Approximate values: calculated results with some random noise added.

Within approximate r2SCAN (VASP, relaxed, cutoff ev: 500, datasets: semicore), the segregation energy from the bulk for carbon replacing silicon at site 3 (surrounded by 2 Ti and 3 Si) in atomic plane 1 of sample 4 of an amorphous Ti0.50Si0.50 contact on silicon comes to -0.65 eV.
For the transition level above valence band (+4/+3) of F on C's site next to vanadium (V, which isn't a vacancy) on Si's site in 4H-SiC (P63mc) (remark: F_C–vanadium_Si(+4) may not be converged), approximate r2SCAN yields about 0.39 eV.
For reference, the approximate HSE06 transition level above valence band (0/-1) for a defect pair of a vanadium-for-silicon substitution and a gallium-for-silicon substitution in 4H-SiC is 1.7 eV.
The approximate r2SCAN+rVV10 with HSE06 band edges prediction for the electron barrier from the lower sheet into the upper of the YOI/GaSe vdW heterojunction is about 0.90 eV.
For reference, the approximate HSE06 + spin-orbit coupling electron barrier from the first layer into the second for Cd0.25Zn0.75O/ZnO, coherently strained to (0001)-oriented In0.25Ga0.75N is about 0.51 eV.
